Estimated by a model fitted to DFT

estimated HSE06 predicts that the Re_Hf-H_i pair in monoclinic HfO2 (remark: shallow levels aren't counted) has a -2/-3 level, VBM-referenced of 5.53 eV.
estimated HSE06 predicts that a nearest-neighbor pair of a cobalt interstitial and the lanthanum vacancy in hexagonal La2O3 in P-3m1 (remark: shallow levels aren't counted) has a transition level above valence band (-1/-2) of 3.17 eV.
ML-predicted HSE06 gives the first-neighbour pair formed by the Nb-on-Si substitution and Ge occupying one Si site in β-Si3N4 (remark: shallow levels aren't counted) a transition level above valence band (+1/0) of 3.13 eV.
surrogate HSE06 gives a complex of a single Al atom replacing C and substitutional N on the C site at nearest-neighbour separation in 4H-SiC in P63mc (remark: shallow levels aren't counted) a ε(+2/+1) above the valence band maximum of 0.42 eV.
ML-predicted HSE06 gives Mo at a Sn site next to a Ta atom occupying a Sn site in rutile SnO2 in P42/mnm (remark: shallow levels aren't counted) an energy of the +3/+2 transition above the valence band top of 1.71 eV.
estimated HSE06 hybrid DFT predicts that a pair made of vanadium in an interstitial position and aluminum on the gallium site in beta-Ga2O3 (remark: shallow levels aren't counted) has a double donor level (+2/+1) above Ev of 3.2 eV.
ML-HSE06 gives the nearest-neighbour configuration of an extra N atom between lattice sites and one F atom in an interstitial position in bixbyite Sc2O3 (remark: shallow levels aren't counted) a -2/-3 level, VBM-referenced of 4.6 eV.
estimated HSE06 predicts that In on Si's site next to Na on Si's site in silicon (remark: shallow levels aren't counted) has a (+1/0) level measured from the valence band maximum of 0.24 eV.